Estimates, from a fitted model

# ML-estimated polycrystalline bulk modulus [gigapascals]; ML-estimated highest phonon frequency [cm⁻¹]; ML-estimated thermal conductivity k [W/(m K)]; ML-estimated formation enthalpy [eV/atom]
AlTa$_{2}$Si = 189, 469, 26, -0.43
potassium hexabromohafnate (Fm$\bar{3}$m, no. 225) = 14.3, 230, 0.65, -1.9
Ni$_{2}$Mo$_{3}$C$_{0.8}$N$_{0.2}$ = 323, 589, 12, -0.14
LiCuRuRe = 180, 404, 25, 0.01
Fe$_{2.19}$Ni$_{1.81}$ = 161, 286, 100, -0.04
ReGe$_{3}$Te$_{7}$S = 35.0, 301, 0.8, -0.14
CdN$_{3}$ = 38.6, 2025, 3.0, 0.53
ReLa$_{22}$ = 28.3, 134, 6.9, -0.02
Nd$_{3}$Se$_{4}$ = 78, 195, 2.2, -2.2
CoIn$_{4}$ (Ccce, no. 68) = 68, 211, 20, -0.06
Mn$_{0.94}$Lu$_{0.06}$ = 127, 331, 5.4, -0.05
Ca1.2Ba0.8CdP2 (Cmc21) = 49.3, 283, 1.7, -1.0
LiYb$_{0.25}$Au$_{0.75}$S$_{2}$ (R$\bar{3}$m, no. 166) = 46.4, 445, 1.4, -0.9
Zr$_{2}$CN = 240, 574, 57, -1.6
Au$_{2}$SnSc (Fm$\bar{3}$m, no. 225) = 111, 168, 23, -0.64
NiBeGe$_{2}$O$_{6}$ = 148, 971, 5.3, -2.1
Zr$_{2}$Ca$_{5}$N$_{6}$ = 105, 682, 4.1, -1.4
Al$_{2}$Ba$_{5}$Cl$_{3}$F$_{13}$ = 52, 629, 1.5, -3.9
Ti$_{0.138}$Sn$_{0.012}$TaS$_{2}$ = 86, 437, 2.8, -1.2
Ge$_{7}$Ru$_{3}$ = 158, 304, 4.3, -0.25
Li3Mn2O8 = 47.1, 894, 3.0, -1.6
CuH$_{4}$Sn$_{2}$Cl$_{2}$O$_{4}$ (P4mm, no. 99) = 26.0, 2921, 1.4, -1.2
Ag$_{9}$InSb$_{4}$ = 72, 159, 17, -0.03
AlNiB = 175, 664, 41, -0.35